Slide 4: CsC3 at a glance
ML-estimated formation enthalpy: 0.05 eV/atom

Subject: lithium bismuth selenide (LiBiSe₂) ML-estimated formation energy
Hi, the value is -0.74 eV/atom.

The accepted ML-estimated formation energy of the Sm-Mn-Ga compound SmMn₄Ga₈ is -0.27 eV/atom.

entry: hafnium cadmium oxide (HfCdO₃) | ML-estimated enthalpy of formation ΔH_f | -2.85 eV/atom

The ML-estimated enthalpy of formation from the elements of NaS3 equals -0.53 eV/atom.

SrMgTe₂O₆: ML-estimated enthalpy of formation = -2.1 eV/at.

Keep in mind that the ML-estimated formation enthalpy of KAsH2O2F2 is -1.77 eV per atom.

It is known that Si₀.₉₆Sn₀.₀₄ has an ML-estimated enthalpy of formation from the elements of -0.10 eV per atom.

the Zr-Fe compound Zr₂₁Fe₂₅; ML-estimated formation enthalpy; -0.12 eV per atom

In copper nickel fluoride (CuNiF₄) (P2₁, no. 4) the ML-estimated formation enthalpy is -2.1 eV per atom at room temperature.

Answer: the room-temperature ML-estimated enthalpy of formation of the Yb-Zn compound YbZn₁₁ is -0.22 eV/atom.